Estimated by a model fitted to DFT

When the Cu(110) [Fm-3m]/AlGaN2(100) [Pmc2_1] [wurtzite (11-20)] interface is calculated with surrogate r²SCAN+rVV10 (remark: this method failed a lab check: work of separation), the work of interfacial separation is 1.9 J/m2.
We ran surrogate r²SCAN+rVV10 on P4/nmm LaCuOS(001) on P4/nmm LaOF(100) and found that its work of interfacial separation is 1.1 J/m2.
We ran surrogate r²SCAN+rVV10 on the Mo5Ge3(110) [I4/mcm]/ZrTe2(0001) [P-3m1] interface and found that its work of interfacial separation is 1.1 J/m2.
We ran surrogate r²SCAN+rVV10 on the Nb(110) [Im-3m]/InN(10-10) [P6_3mc] interface (remark: this method failed a lab check: work of separation) and found that its work of interfacial separation is 3.2 J/m2.
When Pm-3m YbHg(110) on Pnnm CaCl2(110) is calculated with surrogate r²SCAN+rVV10 (remark: this method failed a lab check: work of separation), the work of interfacial separation is 0.6 J/m2.
When P4/mbm Hf3Si2(110) on P43212 ZnP2(001) is calculated with surrogate r²SCAN+rVV10 (remark: this method failed a lab check: work of separation), the work of interfacial separation is 2.9 J/m2.
When P4/nmm InBi(001) on Pnma P2O5(100) is calculated with surrogate r²SCAN+rVV10 (remark: this method failed a lab check: work of separation), the work of interfacial separation is 0.2 J/m2.
When the NiB(010) [Cmcm]/BaNb4O6(001) [P4/mmm] interface is calculated with surrogate r²SCAN+rVV10, the work of interfacial separation is 2 J/m2.